Machine-learning estimates, not calculations

estimated HSE06 gives the nearest-neighbour configuration of the Hf_C substitutional defect and the H_i defect in zinc-blende SiC a binding energy, neutral complex from neutral partners of 1.42 eV. estimated HSE06 predicts that Co at an interstitial site and Be at a site normally held by Hf side by side in monoclinic HfO2 (P21/c) has a fixed-charge binding energy for Be_Hf(-2) + Co_i(+2) → Be_Hf–Co_i(0) of 2.44 eV.